ML-DFT-r2SCAN predicts that Cu1 Ni2 O6 Se1 (P1, No. 1) has a distance to the next conduction band of its spin of 1.36 eV.
ML-DFT-r2SCAN gives AgCuGa2Se4 (I-42m) a cohesive energy of 3.33 eV/atom.
ML-DFT-r2SCAN gives Ag1 As4 Cu3 Li2 (P$\bar{4}$m2, No. 115) a daylight through a 10 nm film of 58.3 %.
ML-r²SCAN+SOC gives B2 Nb1 Rb1 S6 (Pmn2$_1$, No. 31) a conduction spin splitting coefficient α of 0.0798 eV Å.